ML estimates for materials that may not exist (not simulated directly).

ordered LiBiSe1.5S0.5 (C2, No. 5), Bi-site vacancy by ML-r²SCAN with HSE06 band edges (remark: further charges may be stable) -> (+1/0) CTL above the VBM 0.5 eV
AlTaO4 (Pbcn), Te on O's site by ML-r²SCAN with HSE06 band edges (remark: further charges may be stable) -> (+1/0) CTL above the VBM 2.8 eV
Bi2Ti4O11 (C2/c), N on O's site by ML-HSE06 (remark: further charges may be stable) -> (+1/0) CTL above the VBM 0.9 eV
KHfS2F (P21/m), Cl on S's site by ML-HSE06 (remark: further charges may be stable) -> (+1/0) CTL above the VBM 2.7 eV
AgCuZnSnTe4 (I-4, No. 82), interstitial H atom by ML-HSE06 (remark: further charges may be stable) -> (+1/0) CTL above the VBM 0.4 eV
AgHg2AlSe4 (I-4, No. 82), Al antisite on the Ag site by ML-HSE06 (remark: further charges may be stable) -> (+1/0) CTL above the VBM 0.9 eV
RbNaTe (P4/nmm, No. 129), Te-site vacancy by ML-HSE06 (remark: further charges may be stable) -> (+1/0) CTL above the VBM 2.1 eV
In2TeO6 (P321), interstitial H by ML-HSE06 (remark: further charges may be stable) -> (+1/0) CTL above the VBM 3.1 eV
In2Al3As5 (C2), As vacancy by ML-HSE06 (remark: further charges may be stable) -> (+1/0) CTL above the VBM 1.0 eV
AlNbO4 (I4_1md, No. 109), Nb antisite on the Al site by ML-HSE06 (remark: further charges may be stable) -> (+1/0) CTL above the VBM 3.2 eV
TiSn3O8 (Immm), Cl on O's site by ML-HSE06 (remark: further charges may be stable) -> (+1/0) CTL above the VBM 3.1 eV
LiThAgAs2 (P3m1, No. 156), native Ag interstitial by ML-r²SCAN with HSE06 band edges (remark: further charges may be stable) -> (+1/0) CTL above the VBM 1.2 eV
Cd4BeSe5 (I-4), Br on Se's site by ML-HSE06 (remark: further charges may be stable) -> (+1/0) CTL above the VBM 1.9 eV
spinel FeSc2S4, S-site vacancy by ML-r²SCAN with HSE06 band edges (remark: further charges may be stable) -> (+1/0) CTL above the VBM 1.3 eV
Ca4Nb2O9 (P2_1/c, No. 14), La on the Ca site by ML-HSE06 (remark: further charges may be stable) -> (+1/0) CTL above the VBM 4.5 eV
Li2Pt(IO3)6 (P3, No. 143), Zn on the Li site by ML-HSE06 (remark: further charges may be stable) -> (+1/0) CTL above the VBM 2.3 eV
M′-NdTaO4, Ta antisite on the Nd site by ML-r²SCAN with HSE06 band edges (remark: further charges may be stable; 4f levels left out) -> (+1/0) CTL above the VBM 4.7 eV
Mg5OSe4 (I-4m2), interstitial O by ML-HSE06 (remark: further charges may be stable) -> (+1/0) CTL above the VBM 0.4 eV
InGaTe3 (P3m1), Te on In's site by ML-DD-RSH-CAM (remark: further charges may be stable) -> (+1/0) CTL above the VBM 0.4 eV
Zn2V2O7 (P2_1/c, No. 14), native vanadium interstitial by ML-r²SCAN with HSE06 band edges (remark: further charges may be stable) -> (+1/0) CTL above the VBM 3.1 eV
SrCuScSe2S (Cmcm), Ho on Sr's site by ML-HSE06 (remark: further charges may be stable; 4f levels left out) -> (+1/0) CTL above the VBM 1.6 eV
HgBe3Te4 (P-43m, No. 215), Te antisite on the Hg site by ML-HSE06 (remark: further charges may be stable) -> (+1/0) CTL above the VBM 0.5 eV
ordered Ba0.5Ca0.5O (I4_1/amd, No. 141), K on the Ba site by ML-DD-RSH-CAM (remark: further charges may be stable) -> (+1/0) CTL above the VBM 0.9 eV
Li3PaO4 (I4/mmm, No. 139), native Pa interstitial by ML-r²SCAN+rVV10 with HSE06 band edges (remark: further charges may be stable) -> (+1/0) CTL above the VBM 4.2 eV